Rough figures, taken from calculations and perturbed at random.

Question: For S on O's site next to Sn on Hf's site in monoclinic HfO2 (P21/c) (remark: a level of S_O–Sn_Hf may be missing), what is the transition level above valence band (+2/0) in approximate PBE0? Answer: about 2.14 eV.
In the approximate HSE06 hybrid DFT description of the (Hf_In–Ga_Zn) defect complex in IGZO (P2/m, alloy in an ordered configuration), the binding energy (positive if they attract) (between neutral defects) is about -0.32 eV.
Applied to the arsenic impurity occupying silicon site 1 in plane 2, surrounded by 4 Si, at an amorphous Ti0.33Si0.67 contact on silicon (sample 2), approximate r2SCAN (VASP, relaxed) gives the shift of the electron barrier as about -0.23 eV.
Next is the (Va_C–P_C) defect complex in 4H-silicon carbide, where approximate HSE06 hybrid DFT puts the transition level above valence band (+2/+1) at about 0.66 eV.
In the case of Sr2B2O5 (101) covered by YAg (110) (remark: this method failed a lab check: a barrier's change between two metals on one substrate), the electron barrier from approximate r2SCAN+rVV10 with HSE06 band edges is 0.7 eV.
